Estimates for ideal, clean interfaces

formula	method	remark	W_sep [J m⁻²]
cubic FeNi₃ (100) with a cubic Co₂MnSi (111) overlayer	surrogate r2SCAN+rVV10	-	4.64
hexagonal Ni₃N (10-11) with a tetragonal FePt (100) overlayer	surrogate r2SCAN+rVV10	-	4.22
orthorhombic PbBr₂ (001) with a hexagonal Zr (10-11) overlayer	surrogate r2SCAN+rVV10	this method failed a lab check: work of separation	2.15
orthorhombic LaYO₃ (100) with a cubic YSe (100) overlayer	surrogate r2SCAN+rVV10	this method failed a lab check: work of separation	1.24
Pm-3m KTaO3(110) on P-31m CdAs2O6(10-11)	surrogate r2SCAN+rVV10	-	0.79
cubic PrCd (110) with an orthorhombic RuB₂ (110) overlayer	surrogate r2SCAN+rVV10	-	3.22
cubic BaTe (100) with a cubic MnO (100) overlayer	surrogate r2SCAN+rVV10	-	0.62
tetragonal MgH₂ (110) with a hexagonal NbN (10-11) overlayer	surrogate r2SCAN+rVV10	this method failed a lab check: work of separation	2.19
tetragonal CoGa₃ (111) with a cubic Au (111) overlayer	surrogate r2SCAN+rVV10	-	2.31
P42/mnm CrO2(100) on P6/mmm TaB2(10-11)	surrogate r2SCAN+rVV10	-	2.16
trigonal Ti₃O (0001) with a rhombohedral Ni₃C (01-12) overlayer	surrogate r2SCAN+rVV10	-	5.28
hexagonal MoS₂ (0001) with a cubic SrTl (111) overlayer	surrogate r2SCAN+rVV10	this method failed a lab check: work of separation	1.13
Sc (0001) bonded to RhSi (001)	surrogate r2SCAN+rVV10	this method has passed no lab check, and failed one on pairs that react	3.75
rhombohedral Ti₈C₅ (01-12) with a cubic NdCd (100) overlayer	surrogate r2SCAN+rVV10	-	2.22
Fm-3m Au(100) on Cmcm Fe3Al2Si4(010)	surrogate r2SCAN+rVV10	-	3.22
trigonal BaMg₂Bi₂ (0001) with a hexagonal AuSn (0001) overlayer	surrogate r2SCAN+rVV10	this method failed a lab check: work of separation	1.48
cubic HfRu (100) with a cubic Cu (111) overlayer	surrogate r2SCAN+rVV10	-	3.79
cubic Pt (110) with an orthorhombic CrB₄ (100) overlayer	surrogate r2SCAN+rVV10	-	5
P63/mmc V2AlC(0001) on R-3m Al4C3(0001)	surrogate r2SCAN+rVV10	this method failed a lab check: work of separation	2.37
orthorhombic Ta₃N₅ (110) with an orthorhombic Pd₇Se₄ (100) overlayer	surrogate r2SCAN+rVV10	this method failed a lab check: work of separation	1.49
monoclinic Cu₆Sn₅ (110) with a hexagonal Ru (10-11) overlayer	surrogate r2SCAN+rVV10	-	3.39
rhombohedral NaTlO₂ (10-14) with a hexagonal AuSn (10-11) overlayer	surrogate r2SCAN+rVV10	this method failed a lab check: work of separation	1.13
monoclinic InNbO₄ (110) with a cubic YbHg (110) overlayer	surrogate r2SCAN+rVV10	this method failed a lab check: work of separation	2.65
Pb (111) bonded to Sr-terminated SrZrO₃ (101)	surrogate r2SCAN+rVV10	this method failed a lab check: a work of adhesion's change between two substrates	0.58
rhombohedral Cs₂O (10-14) with a hexagonal MnAs (10-10) overlayer	surrogate r2SCAN+rVV10	this method failed a lab check: work of separation	0.55
tetragonal Ba₃In₂O₆ (001) with a hexagonal MgB₂ (10-11) overlayer	surrogate r2SCAN+rVV10	this method failed a lab check: work of separation	1.21
cubic LaTe (100) with an orthorhombic Ta₅B₆ (010) overlayer	surrogate r2SCAN+rVV10	-	2.37
cubic MnO (100) with a cubic VN (100) overlayer	surrogate r2SCAN+rVV10	this method failed a lab check: work of separation	1.37
cubic PbS (110) with a monoclinic Nb₂Se (100) overlayer	surrogate r2SCAN+rVV10	this method failed a lab check: work of separation	1.07
cubic Cs (110) with a cubic Ti₂C (100) overlayer	surrogate r2SCAN+rVV10	-	0.58
cubic Al (100) with a cubic ScAs (100) overlayer	surrogate r2SCAN+rVV10	-	1.27
Imma BaAg2(121) on P63/mmc Er(0001)	surrogate r2SCAN+rVV10	-	1.76